Crystal, Space group, Functional, Estimated electronic band gap [eV]
cubic Fr3AsSe3, P2_13, ML-HSE06, 2.9
monoclinic GdSO5H, P2_1/c, ML-HSE06, 7.3